Machine-learning estimates, not calculations

estimated HSE06 run on zinc-blende InP [F-43m], C on P's site next to W on In's site finished: binding energy (C_P^- + W_In^3+ -> (C_P–W_In)^2+, energy cost of separating the pair) = 1.16 eV
ML-predicted r2SCAN run on monoclinic ZrO2 [#14], Cr_i diffusion, 4+ charge state finished: migration barrier = 2.13 eV
estimated HSE06 run on Si2N2O [#36], O_N–K_i pair (remark: shallow levels aren't counted) finished: trap level E_t − E_v (2+/0) = 3.15 eV
ML-HSE06 run on diamond cubic Si, S_Si–Sc_Si pair finished: binding energy (S_Si^2+ + Sc_Si^- -> (S_Si–Sc_Si)^+, energy cost of separating the pair) = 1.95 eV
ML-estimated HSE06 run on BN [#216], Hf_B–Hf_B pair finished: binding energy (neutral pair from neutral constituents, energy cost of separating the pair) = 1.85 eV
surrogate HSE06 run on wurtzite ZnO [#186], As_O–Mg_Zn pair (remark: shallow levels aren't counted) finished: trap level E_t − E_v (3+/2+) = 0.32 eV
ML-estimated HSE06 run on ferroelectric orthorhombic HfO2, Li_i–Na_i pair finished: binding energy (Fermi energy at mid-gap, energy cost of separating the pair) = -0.03 eV
surrogate r2SCAN run on WC-type TaN [#187], N-vacancy-assisted migration of N-site Zn finished: migration barrier = 4.28 eV
ML-HSE06 run on C [#227], Ga_C–O_C pair finished: binding energy (Ga_C^- + O_C^- -> (Ga_C–O_C)^2-, energy cost of separating the pair) = 2.52 eV
surrogate HSE06 run on alpha-quartz SiO2, N_O–O_i pair (remark: shallow levels aren't counted) finished: trap level E_t − E_v (2+/+) = 0.43 eV
estimated r2SCAN run on BAs [F-43m], Bi migration by the interstitial mechanism, zinc-blende, charge +3 finished: migration barrier = 2.53 eV
ML-predicted HSE06 run on HfZrO4 [#7], Mg_Hf–Be_i pair, an ordered alloy (remark: shallow levels aren't counted) finished: trap level E_t − E_v (2+/0) = 0.68 eV
ML-estimated HSE06 run on romarchite (SnO), N_O–H_i pair finished: binding energy (N_O^- + H_i^+ -> (N_O–H_i)^0, energy cost of separating the pair) = 1 eV
ML-HSE06 run on 4H-SiC, Ti_Si–Cu_i pair (remark: shallow levels aren't counted) finished: trap level E_t − E_v (+/0) = 2.4 eV
surrogate r2SCAN run on hcp Co [#194], N_i diffusion finished: migration barrier = 1.09 eV
surrogate r2SCAN run on bixbyite In2O3 [#206], Al_i diffusion, 1+ charge state finished: migration barrier = 1.43 eV